Values estimated by a neural network for real and hypothetical materials:

When Au2Zn2Sn (I4/mmm) is calculated with ML-r²SCAN, the incompressibility is 96 GPa.
We ran ML-PBEsol on Hg3In6P5Ge4 (I-4m2) and found that its incompressibility is 59 GPa.